Surrogate-model predictions

Within ML-predicted r2SCAN+rVV10, the bcc V(110)/cubic MgSe(100) interface (remark: this method failed a lab check: work of separation) is found to have a work of separation of 1.67 J m⁻².